Approximate values from a learned model for real and hypothetical materials.

[ML-DFT-r2SCAN] Ra(PF₆)F (P1̄, No. 2): Debye temperature of the mean phonon frequency = 695 K
[ML-r2SCAN+U] Pb₂Ge₃O₈ (P6₃mc, No. 186): Debye temperature of the mean phonon frequency = 703 K
[ML-DFT-r2SCAN] Na₂LiSbS₃ (P1̄, No. 2): Debye temperature of the mean phonon frequency = 360 K
[ML-r2SCAN+U+rVV10] FrNiCl₃ (francium nickel chloride) (P6₃/mmc, No. 194): Debye temperature of the mean phonon frequency = 279 K
[ML-r2SCAN+U] AlMo₅O₉ (aluminum molybdenum oxide) (P3̄, No. 147): Debye temperature of the mean phonon frequency = 744 K
[ML-r2SCAN+rVV10] CdInSbSe (R3m, No. 160): Debye temperature of the mean phonon frequency = 225 K
[ML-r2SCAN+U] Hf₃ZrTa₄V₄O₂₄ (Cmm2, No. 35): Debye temperature of the mean phonon frequency = 710 K
[ML-DFT-r2SCAN] BiCaVO5 (C2/c): Debye temperature of the mean phonon frequency = 652 K
[ML-r2SCAN+U] SnMn(BO₃)₂ (P312, No. 149): Debye temperature of the mean phonon frequency = 1026 K
[ML-r2SCAN+rVV10] KInS₄ (potassium indium sulfide) (I4/m, No. 87): Debye temperature of the mean phonon frequency = 372 K
[ML-DFT-r2SCAN] Hf₆In₁₆Si₇ (hafnium indium silicide) (Pmmn, No. 59): Debye temperature of the mean phonon frequency = 275 K
[ML-DFT-r2SCAN] MgZnSi₂As₄ (I4̄, No. 82): Debye temperature of the mean phonon frequency = 423 K
[ML-DFT-r2SCAN] SrPu4O6 (P4/mmm): Debye temperature of the mean phonon frequency = 427 K
[ML-r2SCAN+rVV10] YLiBeTe₃ (yttrium lithium beryllium telluride) (Cmcm, No. 63): Debye temperature of the mean phonon frequency = 330 K
[ML-DFT-r2SCAN] La₂OSeF₂ (P6₃/m, No. 176): Debye temperature of the mean phonon frequency = 405 K
[ML-DFT-r2SCAN] ThAl₄C₄ (thorium aluminum carbide) (P3̄m1, No. 164): Debye temperature of the mean phonon frequency = 797 K
[ML-r2SCAN+rVV10] Ba₃LaInO₆ (barium lanthanum indium oxide) (R3̄c, No. 167): Debye temperature of the mean phonon frequency = 438 K
[ML-r2SCAN+U] Sr7ZnSn8O24 (P-4m2): Debye temperature of the mean phonon frequency = 606 K
[ML-r2SCAN+U] Mn₂FeSbO₆ (P1, No. 1): Debye temperature of the mean phonon frequency = 657 K
[ML-DFT-r2SCAN] pyrochlore Cd₂Ru₂O₇: Debye temperature of the mean phonon frequency = 633 K
[ML-DFT-r2SCAN] Ca₅In₂N₄ (calcium indium nitride) (P6̄2m, No. 189): Debye temperature of the mean phonon frequency = 481 K
[ML-DFT-r2SCAN] Li3AlCoSeF7 (P1): Debye temperature of the mean phonon frequency = 592 K
[ML-r2SCAN+rVV10] phosphorus (R3̄m, No. 166): Debye temperature of the mean phonon frequency = 516 K
[ML-DFT-r2SCAN] Rh₅Ge₃ (rhodium germanide) (C2/c, No. 15): Debye temperature of the mean phonon frequency = 315 K